Values estimated by a neural network

| compound | space group | theory | direction-averaged linear expansion coefficient αL(300 K) computed with the r2SCAN functional [ppm/K] |
|---|---|---|---|
| ScV15Ni12Sn | Cmm2 | ML-r²SCAN, quasi-harmonic to first order | 10 |
| Ni4PdCu4 | I4/mmm | ML-r²SCAN, quasi-harmonic to first order | 13 |